Similarly, the ML-estimated elastic constant C44 of K2WF6 is 8.6 GPa. Similarly, the ML-estimated elastic constant C44 of Sn4P2.2525Sb0.3975 is 56 GPa.